Surrogate-model predictions

crystal	functional	remark	work of separation [J/m²]
TbMg (110)/ZrS2 (0001)	ML-r²SCAN+rVV10	this method failed a lab check: work of separation	1.95
GaAs (100)/Rb2O (111)	ML-r²SCAN+rVV10	-	0.51